Estimates, from a fitted model

# ML-estimated high-frequency dielectric constant; ML-estimated Debye temperature Θ_D [K]
MoCCl9, 3.60 153
Al0.6In0.4N, 4.86 605
Mo2FeSeS4, 15.0 303
Cr1.2HgIr0.8S4, 9.7 228
Fe2O8S3, 3.07 364
Ga0.85Ag0.15Sb, 17.2 238
Cu2Ge2S6, 6.7 263
K2.7Na0.3BP2, 4.30 230
GeO, 6.1 380
Hf0.89In0.11O1.9, 4.29 447
V2CoSr2O8, 3.72 397
C0.99B0.01, 5.8 2090
Cl3FeO6Sm4, 4.21 333
PdK2C4O4, 3.15 242
La3Si6As11, 12.5 286
BiI2, 8.7 106
HNbSiS5, 6.1 254
KYbIBr3, 3.15 124
gold triiodide, 10.7 104
NiGa2Na3Y3S10, 5.01 298
PtSe0.9S0.1, 12.9 207
iodine monofluoride, 4.41 138
Sr2PbF6, 2.51 303
Mn0.8Al0.2F2, 2.14 426
C0.25Ga0.75, 13.0 370
TlCoF3, 3.08 306
CoF4K, 2.28 340
Fe0.78Cu0.22Cr2S4, 12.2 380
CsSb3, 10.9 120
CrCoF6, 2.91 364
GaZn2KO4, 3.12 391